Q: What does ML-DFT (r2SCAN) give for intermetallic La6Ru2Mo (space group Immm, orthorhombic)?
A: The volume per atom is 28.6 Å^3/atom.

Q: What does ML-DFT (r2SCAN) give for intermetallic Ca6ZnSn (space group P-6m2, hexagonal)?
A: The volume per atom is 33.6 Å^3/atom.